Estimates from a network trained on simulations (not simulated directly):

Q: What does ML-r²SCAN+rVV10 give for Ag2YSi2(1 0 3) (space group I4/mmm)?
A: The E_surf is 1.32 J m⁻².

Task: estimate the ML-DD-RSH-CAM result for a Sb(S) center in BiSbSe2S (space group P-6m2) (remark: further charges may be stable).
Answer: (0/+1) level relative to the valence band maximum 0.43 eV

Q: What does ML-r²SCAN+rVV10 with HSE06 band edges give for a TaAs(103)/Te(10-10) Schottky contact, coincidence cell 2 (remark: this method failed a lab check)?
A: The n-type barrier height is 0.37 eV.

Q: What does ML-r²SCAN give for Na2Cd2O3 (space group P21/c)?
A: The electronic part of the relative permittivity at the r²SCAN level is 4.45.

Task: estimate the ML-r²SCAN+D3 result for Sc–Ge–Te–Se glass (6 at.% Sc, 17 at.% Ge, 68 at.% Te and 9 at.% Se) (remark: a learned potential made the glass).
Answer: formation energy -0.03 eV per atom

Task: estimate the ML-r²SCAN+rVV10 result for Y0.67P0.33Ox glass (remark: a learned potential made the glass).
Answer: volumetric mass density 4.45 g/cm3

Task: estimate the ML-r²SCAN result for amorphous SiO2/HfO2 with an oxide layer of 75% Al and 25% Ge (remark: a learned potential made the glass; this method failed a lab check; the HfO2 is largely crystalline).
Answer: gate threshold voltage shift 0.176 V

Task: estimate the ML-r²SCAN and r²SCAN+rVV10 result for Pb4Ca2SrS7 (space group I-4).
Answer: ε(0) 58.0

Task: estimate the ML-r²SCAN result for the Fe–In exchange defect in FeInSrPO8 (space group P-1) (charge: 0).
Answer: antisite pair formation energy (nearby sites) 0.74 eV

Q: What does ML-r²SCAN give for glassy cobalt-molybdenum-boron (70 at.% Co, 10 at.% Mo and 20 at.% B) (remark: a learned potential made the glass)?
A: The volumetric mass density is 8.62 g/cm3.

Q: What does ML-r²SCAN give for NbIn2O5 (space group P2_1/c)?
A: The ion-clamped dielectric constant is 5.69.

Task: estimate the ML-r²SCAN result for IrHgF6 (space group R-3).
Answer: average electron effective mass 13.8 m_0

Q: What does ML-r²SCAN give for VKSb2S7 (space group C2)?
A: The average electron effective mass is 6.4 m_0.

Task: estimate the ML-r²SCAN+rVV10 with HSE06 band edges result for a δ-NbN(100)/Ca4As2O(001) Schottky contact (remark: this method failed a lab check).
Answer: n-type barrier height 0.44 eV

Q: What does ML-r²SCAN+rVV10 with HSE06 band edges give for an O(P) center in SrPTe3 (space group P2_1/c) (remark: further charges may be stable)?
A: The (0/+1) level relative to the valence band maximum is 0.79 eV.

Q: What does ML-r²SCAN+rVV10 give for monolayer Bi2Te3 on CoSi2(110)?
A: The work of adhesion W_adh for rigid separation is 1.11 J m⁻².